Estimated by a model fitted to DFT

ML-r2SCAN meta-GGA gives Ta migration by the interstitial mechanism in Ge (space group Fd-3m) (diamond-cubic, charge 0) a migration barrier of 1.78 eV.

ML-r2SCAN meta-GGA gives interstitial Se diffusion in InP (+2 charge state) a migration barrier of 1.21 eV.

ML-HSE06 hybrid DFT predicts that interstitial N diffusion in tetragonal SrTiO3 (+1 charge state) has a migration barrier of 1.42 eV.

ML-predicted HSE06 hybrid DFT predicts that Br migration by the interstitial mechanism in WS2 (space group P63/mmc) (bulk 2H, charge +3) has a migration barrier of 1.34 eV.